| compound | symmetry | system | functional | remark | result |
|---|---|---|---|---|---|
| Cu$_{3}$Ir$_{5}$Pt$_{2}$Au$_{5}$ | P4/nmm | - | ML-r2SCAN, quasi-harmonic to first order | - | mean linear thermal expansion at 300 K by r2SCAN 11.4 10⁻⁶/K |
| ThNi$_{2}$ (10$\bar{1}$1) grown on NbIr (101), fit 4 | - | - | ML-r2SCAN+rVV10 | this method failed a lab check | work of separation 3.67 J/m² |
| amorphous 28.2Al$_{2}$O$_{3}$-52.6CaO-19.2BaO (mol%) | - | - | ML-r2SCAN with HSE06's shift | a learned potential made the glass; this method failed a lab check | predicted Tauc gap 5.12 eV |
| weberite-type Sm$_{3}$NbO$_{7}$ | Cmcm | (100) facet | an ML model of the study of adsorption in HSE06 (starting from r2SCAN's structures) | - | adsorption energy of CO by HSE06 -0.58 eV |
| WSi$_{2}$ (101) grown on tetragonal ZrO$_{2}$ (001) | - | - | ML-r2SCAN+rVV10 | this method failed a lab check | work of separation 1.26 J/m² |
| amorphous As57Ga7Te36 | - | - | ML-hybrid DFT (HSE06) | a learned potential made the glass | predicted gap without tail states 1.43 eV |
| P63/mmc YSF(10-10) on Pbcm PbO(100) | - | - | ML-r2SCAN+rVV10 with HSE06 band edges | - | valence offset (film less substrate) -1.65 eV |
| monoclinic LaNiTeO6 | #5 | - | ML-DFT (r2SCAN) | - | bulk modulus 140 GPa |
| PrTiIn | P$\bar{6}$2m | (10$\bar{1}$1) facet | an ML model of the study of adsorption in HSE06+D4 (starting from r2SCAN's structures) | - | adsorption energy of N by HSE06+D4 -2.92 eV |
| Ba$_{3}$AlP$_{3}$ | Pnma | - | ML-r2SCAN+rVV10 | - | shear modulus 21.3 GPa |
| Mn$_{4}$Pd$_{5}$Au | I$\bar{4}$ | - | ML-DFT (r2SCAN) | - | energy of formation -0.46 eV/atom |
| Th$_{2}$Cr$_{2}$SbPO$_{12}$ | P$\bar{1}$ | - | ML-r2SCAN+U, with HSE06's ε∞ | - | static permittivity 15.0 |